# Properties predicted by machine learning for possibly hypothetical materials

[ML-r²SCAN with HSE06 band edges] HfGa3/β-Ga2O3(001) Schottky junction (remark: this method failed a lab check): Schottky barrier to the conduction band = 0.08 eV
[ML-r²SCAN with HSE06 band edges] Ta3B4/AlGaN2(000-1) Schottky junction (remark: this method failed a lab check): Schottky barrier to the conduction band = 1.50 eV
[ML-r²SCAN with HSE06 band edges] ScGa2 on ZnO(000-1) (remark: this method failed a lab check): Schottky barrier to the conduction band = 0.00 eV
[ML-r²SCAN with HSE06 band edges] NiAl/c-BN(110) Schottky junction (remark: this method failed a lab check): Schottky barrier to the conduction band = 2.74 eV
[ML-r²SCAN with HSE06 band edges] VNi3 on diamond(110) (remark: this method failed a lab check): Schottky barrier to the conduction band = 4.34 eV
[ML-r²SCAN with HSE06 band edges] TaRh3/GaSb(110) Schottky junction (remark: this method failed a lab check): Schottky barrier to the conduction band = 0.42 eV
[ML-r²SCAN with HSE06 band edges] Bi/GaN(0001) Schottky junction (remark: this method failed a lab check): Schottky barrier to the conduction band = 0.67 eV
[ML-r²SCAN with HSE06 band edges] NiZn/β-Ga2O3(100) Schottky junction (remark: this method failed a lab check): Schottky barrier to the conduction band = 0.29 eV
[ML-r²SCAN with HSE06 band edges] Nb3Au2/CdZnTe2(001) Schottky junction (remark: this method failed a lab check): Schottky barrier to the conduction band = 0.76 eV
[ML-r²SCAN with HSE06 band edges] ZrC/diamond(110) Schottky junction (remark: this method failed a lab check): Schottky barrier to the conduction band = 4.23 eV
[ML-r²SCAN with HSE06 band edges] PtSn4/Ge(001) Schottky junction (remark: this method failed a lab check): Schottky barrier to the conduction band = 0.65 eV
[ML-r²SCAN with HSE06 band edges] ScNi5/GaAs(001) Schottky junction (remark: this method failed a lab check): Schottky barrier to the conduction band = 0.48 eV